Machine-learning estimates for real and hypothetical materials:

ML-r²SCAN run on Sc2SiO5 [P-1], (001) surface finished: VBM depth below vacuum = 6.82 eV
ML-r2SCAN+rVV10 run on NbInZn2N4 (010) [Pmn21] finished: VBM depth below vacuum = 5.75 eV